Approximate values: calculated results with some random noise added.

The shift in band alignment of Al0.5Ga0.5As with respect to GaAs for P in place of As at the interface of Al0.5Ga0.5As on GaAs(001) (0.78×10¹⁴ per cm²), according to approximate r²SCAN, is about -0.01 eV.
Entry for a vacancy on the P sublattice (VP) in GaP (remark: v_P can rearrange into a lower defect): approximate r²SCAN E(1+/1-) - E_VBM = 1.26 eV.
If approximate r²SCAN is used for migration of the Fe interstitial in monoclinic ZrO2 (triply positive, unpaired electrons: 3) (remark: If the spin changes on the way, to 5 unpaired electrons, the barrier in r2SCAN could be as low as 2.87 eV; If the spin changes on the way, to 5 unpaired electrons, the barrier in HSE06 could be as low as 2.59 eV), the resulting upper bound on the 3D migration barrier is 3.40 eV.
The table lists the approximate r²SCAN+rVV10 with HSE06 band edges CBO (MoO3 relative to P) for Pnma MoO3(100) on Cmce P(010) as about -0.15 eV.
According to approximate r²SCAN (Ansatz, on a learned potential's structure, coarse mesh), the segregation energy per defect for the Cu Σ27(115) GB with S segregated to the large-volume substitutional site in the 2× supercell equals -0.6 eV.
Entry for Mo Σ13(510) GB + S_i (site 1) + O_i (site 2): approximate LDA (VASP, on a learned potential's structure, mesh ang: 32) segregation energy per defect = about -2.63 eV.
We consider Si substituting for Al or Ga at the AlN/GaN(0001) interface (2.85×10¹⁴ per cm²), for which the approximate HSE06 E_seg (relative to bulk GaN) is 0.2 eV.
